Estimates, from a fitted model

ML-estimated formation enthalpy [eV per atom]:
LiN (lithium nitride) = -0.33
OsSi$_{2}$ = -0.39
tantalum pentaiodide = -0.47
selenium tetrafluoride = -1.68
BaGe$_{2}$O$_{6}$Sn = -2.17
K$_{3}$YbP$_{2}$ (potassium ytterbium phosphide) = -0.80
Rb2Te3O10 = -1.37
Cd$_{0.1}$Cu$_{0.9}$O (cadmium copper oxide) = -0.79
iron(III) selenide = -0.35
Lu$_{8}$Se (lutetium selenide) = -0.48
Bi$_{2}$CoO$_{4}$ (bismuth cobalt oxide) = -1.28
Br$_{2}$O = -0.01
HgBr$_{3}$ (mercury bromide) = -0.50
Ag8Ba3F4 = -1.48
Br$_{8}$C$_{2}$Cl$_{12}$K$_{6}$Pt$_{3}$ = -1.12
Rb$_{2}$Ba$_{3}$O$_{4}$ (rubidium barium oxide) = -2.30
Ta$_{4}$Ge$_{5}$ (tantalum germanide) = -0.30
Nb$_{6}$B$_{5}$ (niobium boride) = -0.77
C$_{2}$MnN$_{3}$ = -0.03
CsCeF4 = -3.94
Tm-Yb compound Tm$_{3}$Yb$_{2}$ = -0.04
Cl$_{2}$I$_{3}$NiTl$_{3}$ = -0.70
Sr$_{3}$La$_{2}$Zr$_{2}$O$_{10}$ (strontium lanthanum zirconium oxide) = -3.61
BeAg2F4 = -2.14
BrCl = -0.12
Pd-Pb compound PdPb$_{3}$ = -0.17
arsenic trifluoride = -2.19
Zr-Cd compound ZrCd$_{11}$ = -0.08
Zr2PtMn = -0.64
SnV$_{2}$S$_{7}$ (tin vanadium sulfide) (No. 205) = -0.68
V$_{2}$Sn$_{2}$Bi$_{4}$O$_{13}$ (vanadium tin bismuth oxide) = -1.78
BRh = -0.43